These calculated values have been blurred a little, so none is exact.

The value we adopt for the approximate r²SCAN segregation energy (from the interior of Si0.75Ge0.25) of substitutional Sn on Ge or Si sites at the Si₀.₇₅Ge₀.₂₅/Si(001) interface (1.69×10¹⁴ atoms/cm²) (remark: the alloy is an ordered stand-in) is -0.1 eV.
Result for the complex formed by a Sn-on-In substitution and an O interstitial in InGaZnO₄ (P2/m, monoclinic, ordered alloy phase), approximate HSE06 level, binding energy (positive if they attract) (between neutral defects): about 0.0 eV.
Using approximate r²SCAN, we find that the top of the highest hop in which the guest moves for vacancy-mediated Zn diffusion on the Al sublattice in wurtzite AlN (net charge -4) (remark: The guest and the vacancy have formal charges of one sign, so they may repel, and be kept together only by the definition) is 1.0 eV.
The lowest energy found relative to the nearest pair (charge +1, 3.23 Å apart) obtained with approximate r²SCAN for the complex formed by a Ga-on-Zn substitution and a S-on-O substitution in B4 ZnO is -0.3 eV.
Our approximate HSE06 estimate of the top of the highest hop in which the guest moves for vacancy-mediated Ga diffusion on the Si sublattice in 3C-SiC (doubly negative, unpaired electrons: 3) (remark: The lowest form has the vacancy as far from the guest as the definition allows, so they may repel, and be kept together only by the definition; If the spin changes on the way, to 1 unpaired electrons, the barrier in r2SCAN could be as low as 3.69 eV; If the spin changes on the way, to 1 unpaired electrons, the barrier in HSE06 could be as low as 3.60 eV) is 2.79 eV.
Method: approximate LDA (Quantum ESPRESSO, on a learned potential's structure); property: segregation energy per defect; structure: the second configuration of the Σ3(111) grain boundary in copper with interstitial carbon at site 1 (6-fold cell); value: about -0.27 eV.
In the case of the complex formed by a F-on-O substitution and the O vacancy in wurtzite BeO (P6₃mc, hexagonal) (remark: F_O–v_O(-2) has rearranged away from the named sites), the transition level above valence band (-1/-2) from approximate r²SCAN is about 7.20 eV.
The table lists the approximate HSE06 top of the highest hop in which the guest moves for vacancy-mediated Hf diffusion on the Zr sublattice in monoclinic ZrO₂ (net charge -4) as about 2.09 eV.
The approximate HSE06 data give the metastable transition level above valence band (+2/+1) for the complex formed by a Sn-on-Ga substitution and a Te-on-As substitution in ZB GaAs as 1.56 eV.
Note that the approximate r²SCAN segregation energy (from the interior of Al0.25Ga0.75N) for oxygen substituted for nitrogen at the interface of Al₀.₂₅Ga₀.₇₅N grown on GaN(0001) (2.85×10¹⁴ atoms/cm²) is 0.08 eV.
The approximate r²SCAN number for the segregation energy per defect of the Rh Σ9(221) GB + C (interstitial, site 1) is 0.3 eV.
Within the approximate r²SCAN (Ansatz, relaxing) approximation, the segregation energy per defect for the Σ3(111) GB in Cu with one vacancy at the large-volume site and one at the small-volume site, in a 3× supercell takes the value about 0.16 eV.
According to approximate r²SCAN+rVV10 with HSE06 band edges, the valence offset (film less substrate) for orthorhombic BaH₂(100) grown on cubic BaTe(100) equals -0.67 eV.
Checked the approximate r²SCAN unrelaxed work of separation for Cd₃Al/a-HfO₂ (remark: a learned potential made the glass) and got 1.07 J/m².
For Al_Ge or Al_Si at the Ge/Si(111) interface (1.95×10¹⁴ atoms/cm²), the energy relative to the main interface site (in place of Si, in the sixth atomic layer of Si) at the approximate r²SCAN level of theory is about 0.61 eV.
